Machine-learning estimates, not calculations

crystal	method	remark	result
Fd-3m LaNi2(100) on Pnma PtGe(001)	ML-estimated r²SCAN+rVV10	-	work per unit area to separate the interface into two free surfaces 2.97 J m⁻²
AgMg (110) on top of SrF2 (110)	ML-estimated r²SCAN+rVV10	this method failed a lab check: a work of adhesion's change between two substrates	reversible work per unit area to separate the interface into two free surfaces 0.54 J m⁻²
film of hexagonal AlB2 (0001) on cubic Nb3Te (100)	ML-estimated r²SCAN+rVV10	-	work per unit area to separate the interface into two free surfaces 3.83 J m⁻²
P63/mmc TaS2(0001) on Cmcm VB(010)	ML-estimated r²SCAN+rVV10	-	work per unit area to separate the interface into two free surfaces 2.96 J m⁻²
film of rhombohedral NaInSe2 (01-12) on cubic BN (110)	ML-estimated r²SCAN+rVV10	-	work per unit area to separate the interface into two free surfaces 0.26 J m⁻²
film of W (100) [Im-3m] on orthorhombic SiS2 (010)	ML-estimated r²SCAN+rVV10	this method failed a lab check: work of separation	work per unit area to separate the interface into two free surfaces 2.31 J m⁻²
film of cubic Cu3Au (110) on orthorhombic Ba2ZnSb2 (011)	ML-estimated r²SCAN+rVV10	this method failed a lab check: work of separation	work per unit area to separate the interface into two free surfaces 1.76 J m⁻²
P-6m2 TaN(10-10) on I41md NbP(001)	ML-estimated r²SCAN+rVV10	-	work per unit area to separate the interface into two free surfaces 3.73 J m⁻²